Task: estimate the ML-r²SCAN result for Ca<sub>6</sub>PdAu<sub>8</sub> (space group P4/n).
Answer: vibrational free energy (200 K) -21.0 meV/atom

Task: estimate the ML-r²SCAN+U result for Bi<sub>2</sub>InPd<sub>3</sub>O<sub>8</sub> (space group P-1).
Answer: vibrational free energy (200 K) 44.4 meV/atom

Q: What does ML-r²SCAN+rVV10 give for tellurium disulfide (TeS<sub>2</sub>) (space group P2<sub>1</sub>)?
A: The vibrational free energy (200 K) is 3.3 meV/atom.

Task: estimate the ML-r²SCAN result for YHfTaO6 (space group P-31c).
Answer: vibrational free energy (200 K) 54.5 meV/atom

Q: What does ML-r²SCAN+U give for MnPtBiO6 (space group P-31c)?
A: The vibrational free energy (200 K) is 53.5 meV/atom.

Q: What does ML-r²SCAN give for SrGa2Sb2O7 (space group R32)?
A: The vibrational free energy (200 K) is 43.8 meV/atom.

Task: estimate the ML-r²SCAN result for Cu<sub>6</sub>SnWS<sub>8</sub> (space group Pbcm).
Answer: vibrational free energy (200 K) 15.6 meV/atom

Q: What does ML-r²SCAN+rVV10 give for PdHf<sub>3</sub>Se<sub>8</sub> (space group R-3m)?
A: The vibrational free energy (200 K) is -3.1 meV/atom.

Task: estimate the ML-r²SCAN result for CuLaRhO<sub>4</sub> (space group P4<sub>1</sub>22).
Answer: vibrational free energy (200 K) 45.2 meV/atom

Task: estimate the ML-r²SCAN+U result for Cu2GeO4 (space group C2/c).
Answer: vibrational free energy (200 K) 58.6 meV/atom

Task: estimate the ML-r²SCAN+rVV10 result for potassium hexachlorotitanate (K<sub>2</sub>TiCl<sub>6</sub>) (space group P6<sub>3</sub>).
Answer: vibrational free energy (200 K) -1.2 meV/atom

Task: estimate the ML-r²SCAN result for YZrN<sub>2</sub> (space group P6<sub>3</sub>/mmc).
Answer: vibrational free energy (200 K) 51.4 meV/atom